Surrogate-model predictions

crystal; functional; remark; result
Pnma Ru2Si(100) on Fd-3m NdPt2(110); ML-r2SCAN+rVV10; -; separation work 3.9 J m⁻²
Pca21 ZrO2(110) on R-3m B(11-20); ML-r2SCAN+rVV10; -; separation work 3.1 J m⁻²
FeAl6(001) (Cmcm) on Ir(111) (Fm-3m); ML-r2SCAN+rVV10; -; separation work 5.1 J m⁻²
Sc5Ge3(0001) (P6_3/mcm) on AlAs(111)A (F-43m); ML-r2SCAN+rVV10; this method failed a lab check: work of separation; separation work 2.3 J m⁻²
Ir(001) on TiSi(110) (FeB structure); ML-r2SCAN+rVV10; this method has passed no lab check, and failed one on pairs that react; ideal work of separation (W_sep) 4.8 J m⁻²
HoHg(100) (Pm-3m) on HfZrO4(001) (P-1) [baddeleyite (001)]; ML-r2SCAN+rVV10; this method failed a lab check: work of separation; separation work 2.9 J m⁻²
Cmcm NiB(111) on P-3m1 Nd2O3(01-11); ML-r2SCAN+rVV10; this method failed a lab check: work of separation; separation work 1.5 J m⁻²
YPt2(110) (Fd-3m) on Th(111) (Fm-3m); ML-r2SCAN+rVV10; -; separation work 3.6 J m⁻²